Machine-learning estimates (not simulated directly)

Compound  Symmetry  Case  Method  WF [eV]
Ca2IrO4  I4/mmm  (112) surface  ML-r2SCAN  4.50
LaSb2  Cmcm  (130) surface  ML-r2SCAN  3.85
intermetallic Mg2Ir3Ga(11-23) slab  R-3m  -  ML-r2SCAN  4.43
La3Pt2Ge4 (lanthanum platinum germanide)  C2/m  (131)-oriented surface  ML-r2SCAN  3.53
Tb2GaSi (terbium gallium silicide)  P21/m  (012)-oriented surface  ML-r2SCAN  3.65
Ru3As2 (ruthenium arsenide)  R32  (11-23)-oriented surface  ML-r2SCAN  4.77
SrNi2B2C(110) slab  I4/mmm  -  ML-r2SCAN  3.14
HfTi2Be15Fe5MoPd2  Pm  (001) surface  ML-r2SCAN  4.30
Sc5Si2Bi2(100) slab  Cmce  -  ML-r2SCAN  4.35
intermetallic Mn2Ni3Cu(101) slab  P4/mmm  -  ML-r2SCAN  4.17
ErTi2N3 (erbium titanium nitride)  C2/m  (131)-oriented surface  ML-r2SCAN  2.14
intermetallic Li2PdGa(100) slab  F-43m  -  ML-r²SCAN+rVV10  3.30